In<sub>0.5</sub>Al<sub>0.25</sub>Ga<sub>0.25</sub>As/CdSe heterostructure, strained to Cd<sub>0.75</sub>Mg<sub>0.25</sub>Se (110) by ML-HSE06+SOC (remark: this method failed a lab check) => valence band lineup (In<sub>0.5</sub>Al<sub>0.25</sub>Ga<sub>0.25</sub>As measured from CdSe) 0.78 eV
In<sub>0.25</sub>Al<sub>0.625</sub>Ga<sub>0.125</sub>Sb/GaAs<sub>1−x</sub>P<sub>x</sub> (x = 0.25) heterostructure, strained to GaAs (110) by ML-HSE06+SOC (remark: this method failed a lab check) => valence band lineup (In<sub>0.25</sub>Al<sub>0.625</sub>Ga<sub>0.125</sub>Sb measured from GaAs<sub>0.75</sub>P<sub>0.25</sub>) 1.11 eV
Al<sub>x</sub>Ga<sub>1−x</sub>N (x = 0.0625)/In<sub>0.1875</sub>Al<sub>0.5625</sub>Ga<sub>0.25</sub>N heterostructure, strained to Al<sub>0.1875</sub>Ga<sub>0.8125</sub>N (0001) by ML-HSE06+SOC (remark: this method failed a lab check) => valence band lineup (Al<sub>0.0625</sub>Ga<sub>0.9375</sub>N measured from In<sub>0.1875</sub>Al<sub>0.5625</sub>Ga<sub>0.25</sub>N) 0.11 eV
In<sub>0.0625</sub>Al<sub>0.125</sub>Ga<sub>0.8125</sub>As/GaAs heterostructure, strained to GaAs (001) by ML-HSE06+SOC (remark: this method failed a lab check) => valence band lineup (In<sub>0.0625</sub>Al<sub>0.125</sub>Ga<sub>0.8125</sub>As measured from GaAs) -0.04 eV
Al<sub>0.0625</sub>Ga<sub>0.9375</sub>As<sub>0.5625</sub>Sb<sub>0.4375</sub>/In<sub>0.6875</sub>Al<sub>0.125</sub>Ga<sub>0.1875</sub>As heterostructure, strained to GaSb (001) by ML-HSE06+SOC (remark: this method failed a lab check) => valence band lineup (Al<sub>0.0625</sub>Ga<sub>0.9375</sub>As<sub>0.5625</sub>Sb<sub>0.4375</sub> measured from In<sub>0.6875</sub>Al<sub>0.125</sub>Ga<sub>0.1875</sub>As) 0.39 eV
In0.125Ga0.875N/Mg0.1875Cd0.0625Zn0.75O on In0.3125Al0.6875N(0001) by ML-HSE06+SOC (remark: this method failed a lab check) => valence band lineup (In<sub>0.125</sub>Ga<sub>0.875</sub>N measured from Mg<sub>0.1875</sub>Cd<sub>0.0625</sub>Zn<sub>0.75</sub>O) 0.17 eV
In<sub>0.3125</sub>Ga<sub>0.6875</sub>As<sub>0.6875</sub>P<sub>0.3125</sub>/InP heterostructure, strained to Hg<sub>0.625</sub>Mg<sub>0.375</sub>S (001) by ML-HSE06+SOC (remark: this method failed a lab check) => valence band lineup (In<sub>0.3125</sub>Ga<sub>0.6875</sub>As<sub>0.6875</sub>P<sub>0.3125</sub> measured from InP) 0.37 eV
Zn0.25Cd0.75S/Si0.03125Ge0.96875 on In0.25Al0.75P(001) by ML-HSE06+SOC (remark: this method failed a lab check) => valence band lineup (Zn<sub>0.25</sub>Cd<sub>0.75</sub>S measured from Si<sub>0.03125</sub>Ge<sub>0.96875</sub>) -1.94 eV
In0.125Ga0.875As0.125Sb0.875/In0.6875Al0.3125As0.1875Sb0.8125 on GaSb(001) by ML-HSE06+SOC (remark: this method failed a lab check) => valence band lineup (In<sub>0.125</sub>Ga<sub>0.875</sub>As<sub>0.125</sub>Sb<sub>0.875</sub> measured from In<sub>0.6875</sub>Al<sub>0.3125</sub>As<sub>0.1875</sub>Sb<sub>0.8125</sub>) 0.02 eV
In<sub>x</sub>Ga<sub>1−x</sub>Sb (x = 0.4375)/In<sub>0.5</sub>Al<sub>0.25</sub>Ga<sub>0.25</sub>P heterostructure, strained to In<sub>0.25</sub>Al<sub>0.75</sub>Sb (001) by ML-HSE06+SOC (remark: this method failed a lab check) => valence band lineup (In<sub>0.4375</sub>Ga<sub>0.5625</sub>Sb measured from In<sub>0.5</sub>Al<sub>0.25</sub>Ga<sub>0.25</sub>P) 0.66 eV
ZnS<sub>1−x</sub>Te<sub>x</sub> (x = 0.8125)/AlAs heterostructure, strained to Ge (110) by ML-HSE06+SOC (remark: this method failed a lab check) => valence band lineup (ZnS<sub>0.1875</sub>Te<sub>0.8125</sub> measured from AlAs) 0.59 eV
In<sub>x</sub>Al<sub>1−x</sub>As (x = 0.3125)/In<sub>x</sub>Al<sub>1−x</sub>P (x = 0.875) heterostructure, strained to Al<sub>0.5</sub>Ga<sub>0.5</sub>Sb (001) by ML-HSE06+SOC (remark: this method failed a lab check) => valence band lineup (In<sub>0.3125</sub>Al<sub>0.6875</sub>As measured from In<sub>0.875</sub>Al<sub>0.125</sub>P) 0.14 eV
GaAs<sub>1−x</sub>Sb<sub>x</sub> (x = 0.6875)/In<sub>0.375</sub>Ga<sub>0.625</sub>As<sub>0.8125</sub>Sb<sub>0.1875</sub> heterostructure, strained to InAs (001) by ML-HSE06+SOC (remark: this method failed a lab check) => valence band lineup (GaAs<sub>0.3125</sub>Sb<sub>0.6875</sub> measured from In<sub>0.375</sub>Ga<sub>0.625</sub>As<sub>0.8125</sub>Sb<sub>0.1875</sub>) 0.20 eV
Al<sub>0.75</sub>Ga<sub>0.25</sub>P<sub>0.8125</sub>Sb<sub>0.1875</sub>/In<sub>x</sub>Ga<sub>1−x</sub>P (x = 0.5) heterostructure, strained to Si (110) by ML-HSE06+SOC (remark: this method failed a lab check) => valence band lineup (Al<sub>0.75</sub>Ga<sub>0.25</sub>P<sub>0.8125</sub>Sb<sub>0.1875</sub> measured from In<sub>0.5</sub>Ga<sub>0.5</sub>P) 0.03 eV
Hg0.6875Mg0.3125S/Al0.25Ga0.75As on InP(001) by ML-HSE06+SOC (remark: this method failed a lab check) => valence band lineup (Hg<sub>0.6875</sub>Mg<sub>0.3125</sub>S measured from Al<sub>0.25</sub>Ga<sub>0.75</sub>As) -0.97 eV
AlP/Al<sub>x</sub>Ga<sub>1−x</sub>As (x = 0.25) heterostructure, strained to Al<sub>0.5</sub>Ga<sub>0.5</sub>P (001) by ML-HSE06+SOC (remark: this method failed a lab check) => valence band lineup (AlP measured from Al<sub>0.25</sub>Ga<sub>0.75</sub>As) -1.18 eV
In<sub>0.1875</sub>Al<sub>0.0625</sub>Ga<sub>0.75</sub>As/GaAs<sub>1−x</sub>Sb<sub>x</sub> (x = 0.5625) heterostructure, strained to InP (001) by ML-HSE06+SOC (remark: this method failed a lab check) => valence band lineup (In<sub>0.1875</sub>Al<sub>0.0625</sub>Ga<sub>0.75</sub>As measured from GaAs<sub>0.4375</sub>Sb<sub>0.5625</sub>) -0.36 eV
AlAs<sub>1−x</sub>Sb<sub>x</sub> (x = 0.75)/MgSe heterostructure, strained to GaSb (001) by ML-HSE06+SOC (remark: this method failed a lab check) => valence band lineup (AlAs<sub>0.25</sub>Sb<sub>0.75</sub> measured from MgSe) 2.03 eV
ZnS<sub>1−x</sub>Te<sub>x</sub> (x = 0.875)/In<sub>x</sub>Al<sub>1−x</sub>As (x = 0.375) heterostructure, strained to GaSb (001) by ML-HSE06+SOC (remark: this method failed a lab check) => valence band lineup (ZnS<sub>0.125</sub>Te<sub>0.875</sub> measured from In<sub>0.375</sub>Al<sub>0.625</sub>As) 0.00 eV
Si/Ge<sub>1−x</sub>Sn<sub>x</sub> (x = 0.03125) heterostructure, strained to Si<sub>0.75</sub>Ge<sub>0.25</sub> (001) by ML-HSE06+SOC (remark: this method failed a lab check) => valence band lineup (Si measured from Ge<sub>0.96875</sub>Sn<sub>0.03125</sub>) -1.01 eV
AlAs0.375Sb0.625/AlAs on In0.43Ga0.57As(001) by ML-HSE06+SOC (remark: this method failed a lab check) => valence band lineup (AlAs<sub>0.375</sub>Sb<sub>0.625</sub> measured from AlAs) 0.65 eV
In<sub>x</sub>Al<sub>1−x</sub>P (x = 0.625)/Zn<sub>x</sub>Mg<sub>1−x</sub>S (x = 0.375) heterostructure, strained to GaAs (001) by ML-HSE06+SOC (remark: this method failed a lab check) => valence band lineup (In<sub>0.625</sub>Al<sub>0.375</sub>P measured from Zn<sub>0.375</sub>Mg<sub>0.625</sub>S) 1.54 eV
Mg<sub>x</sub>Zn<sub>1−x</sub>O (x = 0.25)/AlN heterostructure, strained to GaN (0001) by ML-HSE06+SOC (remark: this method failed a lab check) => valence band lineup (Mg<sub>0.25</sub>Zn<sub>0.75</sub>O measured from AlN) 0.41 eV
Al<sub>x</sub>Ga<sub>1−x</sub>P (x = 0.5625)/In<sub>x</sub>Al<sub>1−x</sub>P (x = 0.25) heterostructure, strained to GaAs (001) by ML-HSE06+SOC (remark: this method failed a lab check) => valence band lineup (Al<sub>0.5625</sub>Ga<sub>0.4375</sub>P measured from In<sub>0.25</sub>Al<sub>0.75</sub>P) 0.20 eV